formula & symmetry & method & remark & result \\
\hline
monoclinic CuF$_{2}$O & C2/m, No. 12 & ML-r2SCAN+rVV10 shifted to the HSE06 gap & - & predicted excess of the optical onset over the energy gap 0.120 eV \\
Tm3UPt12 & P4/mmm & ML-r2SCAN & 4f moments left out & absolute spin polarisation at the Fermi level 7.8 % \\
monoclinic AsSc$_{3}$Te$_{3}$ & C2/m, No. 12 & ML-r2SCAN & - & ratio of bulk to shear moduli (K/G) 1.52 \\
CdF$_{2}$(111) covered by ilmenite-type CaSnO$_{3}$(01$\bar{1}$2) & - & ML-r2SCAN+rVV10 & - & interface dipole barrier -0.82 eV \\